Estimates for ideal, clean interfaces

YRh₂(110) [Fd3̄m] on top of W(100) [Pm3̄n] by surrogate r²SCAN+rVV10 -> interfacial work of separation 5.09 J/m²